At the ML-r2SCAN with HSE06 band edges level, an Y contact to GaN(0001) (remark: this method failed a lab check) shows an n-type Schottky barrier of 1.01 eV.